According to ML-r2SCAN, against HSE06's band edges, substitutional arsenic on the oxygen site in Tl4PbU3O12 (Im-3m) has an ionization energy of the deepest defect level, measured from the nearer band edge of 1.32 eV.